Estimated by a model fitted to DFT

We ran ML-predicted HSE06 on the Si_Al-Te_O complex in theta-Al2O3 and found that its binding energy (positive if they attract) (Si_Al(+1) + Te_O(+1) → Si_Al–Te_O(+2)) is -0.32 eV. We ran surrogate HSE06 on O at an interstitial site and the Cl-on-As substitution on neighbouring sites in zinc-blende AlAs (remark: shallow levels aren't counted) and found that its transition level above valence band (+2/0) is 1.32 eV. When a K interstitial beside a C atom occupying a N site in bulk hexagonal BN is calculated with ML-predicted HSE06, the binding energy (positive if they attract) (C_N(-1) + K_i(+1) → C_N–K_i(0)) is 1.65 eV. When Cu substituting for Zr next to the Sr-on-Hf substitution in Hf0.5Zr0.5O2 in hafnia's polar orthorhombic form, with Hf and Zr in alternate (001) planes is calculated with surrogate HSE06, the complex binding energy, Cu_Zr(-3) + Sr_Hf(-2) → Cu_Zr–Sr_Hf(-5) is -0.52 eV. When the Si_O substitutional defect paired with the Ga_Zn substitutional defect at nearest-neighbour distance in wurtzite ZnO is calculated with ML-predicted HSE06, the binding energy (positive if they attract) (Fermi level at the valence band's top) is -1.53 eV. When Ba_int [+2] in InGaAs2 in P-4m2 (ordered zinc-blende) is calculated with surrogate HSE06, the diffusion barrier is 1.26 eV. When substitutional Nb on the In sublattice diffusing with a In vacancy carrying total charge -1 in bixbyite In2O3 is calculated with surrogate r2SCAN, the energy barrier for diffusion (excluding formation) is 3.1 eV. We ran surrogate HSE06 on Na occupying one In site in the first coordination shell of one Na atom in place of a host Ga atom in InGaZnO4 in P2/m (an ordered alloy) and found that its binding energy with pair and constituents neutral is 1.18 eV. When a nearest-neighbor pair of a H atom at an interstitial site and Mn replacing a Hf atom in monoclinic HfO2 is calculated with ML-predicted HSE06, the association energy for Mn_Hf(-2) + H_i(-1) → Mn_Hf–H_i(-3) is -0.27 eV. When a hafnium atom occupying a tin site paired with substitutional phosphorus on the oxygen sublattice in rutile SnO2 is calculated with ML-predicted HSE06, the binding energy for all-neutral constituents is -0.09 eV. We ran ML-estimated HSE06 on C on O's site next to interstitial Li in α-quartz SiO2 in P3221 (remark: shallow levels aren't counted) and found that its transition level above valence band (0/-1) is 4.35 eV. When Ge in interstitial configuration in charge state +2 in BAs in F-43m (zinc-blende) is calculated with ML-estimated r2SCAN, the migration energy is 1.82 eV. We ran ML-predicted r2SCAN on interstitial Br, q = -1 in CdTe in F-43m (zinc-blende) and found that its migration enthalpy is 0.83 eV. When a complex of Be on the In sublattice and the C_P substitutional defect at nearest-neighbour separation in zinc-blende InP is calculated with surrogate HSE06, the fixed-charge binding energy for Be_In(-1) + C_P(-1) + 4 h⁺ → Be_In–C_P(+2) is 0.4 eV. When a complex of Ti replacing a Si atom and a Mn_i interstitial in β-Si3N4 in P63/m is calculated with ML-predicted HSE06, the charge-conserving binding energy for Ti_Si(0) + Mn_i(+2) → Ti_Si–Mn_i(+2) is 0.41 eV. We ran ML-estimated HSE06 on C on N's site next to La on Ga's site in wurtzite GaN in P63mc and found that its energy lowering upon pairing, C_N(0) + La_Ga(+1) → C_N–La_Ga(+1) is 0.8 eV. When the first-neighbour pair formed by Sc occupying one La site and the Ga-on-La substitution in rhombohedral LaAlO3 in R-3c is calculated with surrogate HSE06, the energy gain upon Ga_La(-2) + Sc_La(0) → Ga_La–Sc_La(-2) is 0.14 eV. We ran ML-predicted HSE06 on a Fe_i interstitial paired with a H_i interstitial in monoclinic ZrO2 and found that its binding energy (positive if they attract) (Fe_i(+2) + H_i(+1) → Fe_i–H_i(+3)) is -0.18 eV. We ran ML-predicted HSE06 on the nearest-neighbour configuration of the S_O substitutional defect and the Na-on-Ti substitution in anatase TiO2 and found that its energy lowering upon pairing, Na_Ti(-3) + S_O(+6) → Na_Ti–S_O(+3) is 2.79 eV. We ran ML-predicted HSE06 on the first-neighbour pair formed by F at a site normally held by C and a single C interstitial in 4H-SiC and found that its complex binding energy, F_C(+1) + C_i(+1) → F_C–C_i(+2) is 2.88 eV. When mobile interstitial Cu, q = +1 in orthorhombic YF3 is calculated with ML-r2SCAN, the activation energy for migration is 1.07 eV. We ran ML-r2SCAN on interstitial O carrying total charge 0 in MoS2 in P63/mmc (bulk 2H) and found that its migration barrier is 1.28 eV. We ran surrogate HSE06 on a Mg atom occupying a Ge site beside Hf substituting for Ge in rutile GeO2 in P42/mnm (remark: shallow levels aren't counted) and found that its ε(+1/0) referenced to the valence band edge is 0.13 eV. We ran surrogate r2SCAN on diffusing O interstitials with charge -2 in SiGe in F-43m (ordered zinc-blende) and found that its migration barrier is 1.75 eV.